Estimated by a model fitted to DFT

compound & space group & case & functional & remark & result \\
\hline
monoclinic zirconium(IV) oxide & - & Al$_\text{Zr}$-Be$_\text{i}$ pair & ML-estimated HSE & shallow levels aren't counted & (+1/-1) CTL above the VBM 4.57 eV \\
anatase titanium(IV) oxide & No. 141 & Be$_\text{Ti}$-Ga$_\text{O}$ pair & estimated HSE & shallow levels aren't counted & (+3/+1) CTL above the VBM 2.5 eV \\
α-quartz silicon(IV) oxide & No. 154 & B$_\text{Si}$-O$_\text{i}$ pair & estimated HSE & shallow levels aren't counted & (-1/-3) CTL above the VBM 5.49 eV \\
BeO & P63mc & As migration by the interstitial mechanism, wurtzite, charge -1 & ML-r²SCAN & - & migration barrier 1.25 eV \\
ordered Hf$_{0.5}$Zr$_{0.5}$O$_{2}$ & No. 7 & V$_\text{Hf}$-V$_\text{Hf}$ pair, ordered arrangement of the alloy atoms & surrogate HSE & shallow levels aren't counted & (0/-1) CTL above the VBM 1.56 eV \\
hexagonal gallium mononitride & - & F$_\text{N}$-Zr$_\text{Ga}$ pair & ML-predicted HSE & - & complex binding energy (F$_\text{N}$ (q = +2) + Zr$_\text{Ga}$ (q = +1) → (F$_\text{N}$–Zr$_\text{Ga}$) (q = +3), positive if bound) -1.03 eV \\
gallium(III) antimonide-I & - & Cu$_\text{Ga}$-Si$_\text{Sb}$ pair & ML-estimated HSE & - & complex binding energy (Cu$_\text{Ga}$ (q = -2) + Si$_\text{Sb}$ (q = -1) → (Cu$_\text{Ga}$–Si$_\text{Sb}$) (q = -3), positive if bound) -0.66 eV \\
MgO & Fm-3m & Al on Mg's site next to Be on Mg's site & ML-estimated HSE & - & complex binding energy (Al$_\text{Mg}$ (q = +1) + Be$_\text{Mg}$ (q = -1) + e⁻ → (Al$_\text{Mg}$–Be$_\text{Mg}$) (q = -1), positive if bound) 0.74 eV \\